{"formula": "amorphous Co79Ba14Mo7", "xc": "ML-DFT-r2SCAN", "remark": "a learned potential made the glass", "material density [g/cm³]": 7.33}
{"formula": "InAs/In0.5625Ga0.4375As0.25Sb0.75 on InAs0.375P0.625(001)", "xc": "ML-HSE06 + SOC", "remark": "this method failed a lab check", "barrier height for electrons going from InAs to In0.5625Ga0.4375As0.25Sb0.75 [eV]": 0.58}
{"formula": "Mo3Ge on α-Ga2O3(11-20)", "xc": "ML-r2SCAN with HSE06 band edges", "remark": "this method failed a lab check", "n-type SBH [eV]": 0.58}
{"formula": "crystalline Mo3NbN4 on top of ZrO2, with 4.5 O/nm² at the interface", "xc": "ML-DFT-r2SCAN", "remark": "a learned potential made the glass", "work of separation W_sep without relaxation [J m-2]": 4.11}
{"formula": "amorphous NbAsTeS (atomic ratio Nb:As:Te:S = 18:3:18:61)", "xc": "ML-DFT-r2SCAN", "remark": "a learned potential made the glass", "static dielectric constant": 15.5}
{"formula": "PdSn4 on AlN(000-1)", "xc": "ML-r2SCAN with HSE06 band edges", "remark": "this method failed a lab check", "n-type SBH [eV]": 2.96}
{"formula": "amorphous Ta17.6Zr10.5La2.8O69.1", "xc": "ML-r2SCAN with HSE06's shift", "remark": "a learned potential made the glass; this method failed a lab check", "predicted E_Tauc [eV]": 4.81}
{"formula": "amorphous InGeSbSe (atomic ratio In:Ge:Sb:Se = 26:18:23:33)", "xc": "ML-r2SCAN+rVV10", "remark": "a learned potential made the glass", "ΔE_f [eV per atom]": -0.19}
{"formula": "Bi2O2Se(101) on top of Pb2OClF(010)", "xc": "ML-r2SCAN+rVV10", "remark": "this method failed a lab check", "W_sep [J m-2]": 0.28}
{"formula": "LaCd2Rh2", "sg": "P4/mbm", "xc": "ML-DFT-r2SCAN", "predicted bandgap [eV]": 0.00}
{"formula": "AgYCaTe3", "sg": "#62", "xc": "ML-r2SCAN+rVV10", "formation energy from the elements [eV per atom]": -1.35}
{"formula": "PtHf4N2", "sg": "#63", "case": "(001)-oriented surface", "xc": "ML-DFT-PBEsol", "workfunction [eV]": 3.59}
{"formula": "GaLaBa3S6", "sg": "#167", "xc": "ML-r2SCAN and r2SCAN+rVV10", "static relative permittivity": 15.8}
{"formula": "Ta2Se on Si(110), with segregated Mg", "xc": "ML-r2SCAN with HSE06 band edges", "remark": "this method failed a lab check", "n-type SBH [eV]": 0.39}
{"formula": "SiTe2 (silicon ditelluride)", "sg": "#197", "xc": "ML-r2SCAN+rVV10", "isotropic average of the lattice thermal conductivity tensor at room temperature without isotopic disorder (phonon Boltzmann equation, r2SCAN meta-GGA) [W m⁻¹ K⁻¹]": 0.61}
{"formula": "Al4Ir2RuF21", "sg": "P2/m", "xc": "ML-r2SCAN and HSE06", "high-frequency dielectric constant": 2.32}